Machine-learning estimates, not calculations

formula & case & functional & result \\
\hline
ferroelectric orthorhombic hafnia & vanadium interstitial adjacent to a C atom occupying a Hf lattice site & ML-HSE & pair binding energy for C$_\text{Hf}$ (q = 0) + vanadium$_\text{i}$ (q = +1) → (C$_\text{Hf}$–vanadium$_\text{i}$) (q = +1) (isolated defects minus complex) 2.13 eV \\
Si-I & Si_i defect as a nearest neighbour of one Cr atom in an interstitial position & ML-HSE06 & defect-pair binding energy for Cr_i(+1) + Si_i(+1) → Cr_i–Si_i(+2) 1.01 eV \\
corundum (Al2O3) & nearest-neighbour pair of O at a site normally held by Al and C substituting for O & ML-estimated HSE06 & reaction energy gain for C_O(-2) + O_Al(-4) → C_O–O_Al(-6) -0.59 eV \\